Surrogate-model predictions for possibly hypothetical materials:

Pt8AuSi2 in Immm by ML-DFT (r2SCAN) -> cohesive energy with spin-orbit coupling 5.26 eV/atom
BaAgInGeS4 in C2 by ML-r²SCAN+rVV10 -> cohesive energy with spin-orbit coupling 3.97 eV/atom
RhAu2Zr4 in I4/mmm by ML-DFT (r2SCAN) -> cohesive energy with spin-orbit coupling 5.56 eV/atom
Ti3Pd2Zn in P4/mmm by ML-DFT (r2SCAN) -> cohesive energy with spin-orbit coupling 4.39 eV/atom
Y3Pd8Au in R3m by ML-DFT (r2SCAN) -> cohesive energy with spin-orbit coupling 4.87 eV/atom
MgHfPd2Si2 in P6_3/mmc by ML-DFT (r2SCAN) -> cohesive energy with spin-orbit coupling 4.91 eV/atom
Ba2Cu2TeSF2 in C2 by ML-DFT (r2SCAN) -> cohesive energy with spin-orbit coupling 4.51 eV/atom
La3InB2 in P63/mmc by ML-DFT (r2SCAN) -> cohesive energy with spin-orbit coupling 4.76 eV/atom